# Learned estimates of DFT results for real and hypothetical materials (not simulated directly)

With ML-PBEsol+U, we obtain for V6HfGeO16 (space group P21, monoclinic) a largest thickness coupling k2 of 1.11 %. With ML-DFT (r2SCAN), we obtain for Ni6Y3Ge2 (space group Im-3m, cubic) a sunlight absorbed by an opaque piece of 38.9 %.